# Surrogate-model predictions for real and hypothetical materials (not simulated directly)

Crystal; Symmetry; Case; Theory; Result
HfMg2ZrN4; P21/c; -; ML-HSE06 hybrid DFT; estimated E_g 2.07 eV
cubic Ca16Si17N34; F-43m; Ca_i migration, path: the easiest; ML-r2SCAN on a learned potential's paths; migration energy 1.32 eV